Surrogate-model predictions

formula  symmetry  system  functional  migration barrier [eV]
diamond-cubic carbon  Fd-3m  diffusion of interstitial manganese, q=+2  ML-estimated r²SCAN  2.04
rutile stannic oxide  P42/mnm  tin-vacancy-assisted migration of tin-site barium, q=-6  surrogate r²SCAN  2.91
ordered ferroelectric hafnium zirconate  Pc  diffusion of interstitial chromium, q=+3  ML-estimated HSE  2.67
4H-carborundum  P63mc  silicon-vacancy-assisted migration of silicon-site scandium, q=+1  ML-predicted r²SCAN  5.37
monoclinic zirconium oxide  P21/c  diffusion of interstitial manganese, q=+4  surrogate r²SCAN  2.44
ordered crystalline indium gallium zinc oxide  P2/m  diffusion of interstitial tungsten, q=+3  estimated r²SCAN  1.19
θ-aluminium oxide  C2/m  diffusion of interstitial arsenic, q=+3  ML-predicted HSE  1.43
zinc(II) selenide  -  zinc-vacancy-assisted migration of zinc-site tungsten, q=+2  surrogate r²SCAN  1.93
rhombohedral lithium metatantalate  R3c  diffusion of interstitial antimony, q=+3  ML-estimated r²SCAN  2.07
zircon-type ZrSiO4  I41/amd  diffusion of interstitial platinum, q=+2  ML-estimated r²SCAN  1.06
zinc-blende boron nitride  F-43m  diffusion of interstitial platinum, q=+1  ML-predicted r²SCAN  1.31
β-gallia  C2/m  diffusion of interstitial nickel, q=0  ML-estimated r²SCAN  0.37
bixbyite scandium(III) oxide  Ia-3  diffusion of interstitial cobalt, q=0  ML-r²SCAN  0.97
SnO  P4/nmm  Mg migration by the interstitial mechanism, tetragonal, charge +2  estimated r²SCAN  0.67
GaAs  F-43m  O migration by the interstitial mechanism, zinc-blende, charge 0  ML-estimated r²SCAN  1.92
bixbyite yttrium(III) oxide  Ia-3  diffusion of interstitial manganese, q=+1  ML-estimated HSE  0.89
rock-salt tantalum monocarbide  Fm-3m  carbon-vacancy-assisted migration of carbon-site sulfur  surrogate r²SCAN  3.6
indium(III) phosphide  -  diffusion of interstitial chromium, q=+3  ML-r²SCAN  1.48
garnet Y3Al5O12  Ia-3d  diffusion of interstitial tantalum, q=+2  ML-r²SCAN  1.36
rhombohedral yttrium oxide fluoride  R-3m  diffusion of interstitial titanium, q=+2  ML-HSE  1.74
Ag  Fm-3m  O migration by the vacancy mechanism, fcc, on Ag's site, paired with a vacancy of Ag  ML-r²SCAN  0.47
gold  -  gold-vacancy-assisted migration of gold-site chlorine  estimated r²SCAN  0.38
BeO  P63mc  Pd migration by the interstitial mechanism, wurtzite, charge +2  ML-HSE  1.41
aluminium nitride  -  nitrogen-vacancy-assisted migration of nitrogen-site arsenic, q=+3  estimated r²SCAN  3.21